ML estimates for known or invented materials (not first-principles results):

Crystal  Symmetry  Theory  Effective mass of electrons [m_e]
C10H20Br2Si2  P-1, no. 2  ML-r2SCAN+rVV10  2.26
Sr2Ca(PO4)2  R-3m, no. 166  ML-r2SCAN  0.88